Q: What does ML-PBEsol give for As2 Ni3 O3 V1 (#194)?
A: The shear modulus is 49 GPa.

Task: estimate the ML-r2SCAN+rVV10 result for amorphous B70Si15N15 at 3.108 g/cm³ (remark: a learned potential made the glass).
Answer: formation energy 0.02 eV/atom

Q: What does ML-r2SCAN give for Co2 Hf3 Zn3 (#6)?
A: The plasma frequency is 2.74 eV.

Task: estimate the ML-r2SCAN+rVV10 with HSE06 band edges result for the ML BiOBr/Tl(10-10) interface (remark: this method failed a lab check).
Answer: electron barrier -0.48 eV

Task: estimate the ML-r2SCAN result for MnY3O2N2 (C2/m).
Answer: bulk modulus 151 GPa

Task: estimate the ML-r2SCAN result for Au2 Li6 O1 Se3 (#5).
Answer: hole mass 0.89 m_e

Task: estimate the ML-HSE06 with spin–orbit coupling result for the AlAs/InAs<sub>1−x</sub>P<sub>x</sub> (x = 0.5625) heterojunction (substrate: MgSe(110)) (remark: this method failed a lab check).
Answer: hole barrier from the first layer into the second -0.25 eV

Task: estimate the ML-r2SCAN with hybrid band edges result for the amorphous Sc<sub>2</sub>Ca<sub>2</sub>O<sub>5</sub>/InAs heterojunction (remark: a learned potential made the glass; this method failed a lab check).
Answer: electron barrier 3.28 eV